ML-r2SCAN+rVV10 gives Ba8GeP3Se4 (R-3m, No. 166) a lowest bare plasma energy over all polarisations of 1.15 eV.
ML-DFT-r2SCAN gives Sn2Ir5GaAl2 intermetallic (P4/mbm, No. 127) a lowest bare plasma energy over all polarisations of 3.01 eV.
ML-DFT-r2SCAN gives CrIr2Pd3Pt intermetallic (P63/m, No. 176) a lowest bare plasma energy over all polarisations of 3.31 eV.
ML-DFT-r2SCAN gives MnPd2Cu5 (P4/mmm) a lowest bare plasma energy over all polarisations of 5.45 eV.
ML-DFT-r2SCAN gives SrMg2Cu4 intermetallic (I4/mmm, No. 139) a lowest bare plasma energy over all polarisations of 4.96 eV.
ML-DFT-r2SCAN gives La2Ru3Os intermetallic (P6/mmm, No. 191) a lowest bare plasma energy over all polarisations of 2.92 eV.
ML-DFT-r2SCAN predicts that Mg4Pt5Cu intermetallic (P4/mmm, No. 123) has a lowest bare plasma energy over all polarisations of 6.20 eV.
ML-DFT-r2SCAN predicts that cerium gold indium silicide (Ce3AuIn3Si2) (P-62m, No. 189) has a lowest bare plasma energy over all polarisations of 1.81 eV.